Estimates for ideal, clean interfaces

At the ML-predicted r²SCAN+rVV10 level, HfRu (110) (Pm3̄m) grown on NiS (022̄1) (R3m) shows a work of separation of 3.25 J/m².